Estimates for ideal, clean interfaces

Q: What does estimated r²SCAN+rVV10 give for a cubic SrHg(100)/orthorhombic Y3Ge5(011) junction?
A: The work of separation W_sep is 1.95 J/m2.

Q: What does estimated r²SCAN+rVV10 give for P-3m1 SiTe2(10-10) on F-43m GaSb(110) (remark: this method failed a lab check: work of separation)?
A: The work of separation W_sep is 0.46 J/m2.

Task: estimate the estimated r²SCAN+rVV10 result for a rhombohedral Bi3Se4(0001)/B2 HoHg(111) junction.
Answer: work of separation W_sep 2.67 J/m2

Q: What does estimated r²SCAN+rVV10 give for a monoclinic ScNbO4(010)/orthorhombic CaH2(100) junction?
A: The work of separation W_sep is 1.32 J/m2.

Q: What does estimated r²SCAN+rVV10 give for Ti(0001) bonded to HfSi2(101) (remark: this method has passed no lab check, and failed one on pairs that react)?
A: The work of separation W_sep is 4.34 J/m2.

Q: What does estimated r²SCAN+rVV10 give for a hexagonal C(0001)/TiSi2(010) (Fddd) junction?
A: The work of separation W_sep is 0.24 J/m2.

Task: estimate the estimated r²SCAN+rVV10 result for a cubic YPt3(100)/H-phase Ti2AlN(0001) junction.
Answer: work of separation W_sep 5.77 J/m2

Q: What does estimated r²SCAN+rVV10 give for a rhombohedral LiPb(10-11)/trigonal CdAs2O6(10-10) junction (remark: this method failed a lab check: work of separation)?
A: The work of separation W_sep is 2.24 J/m2.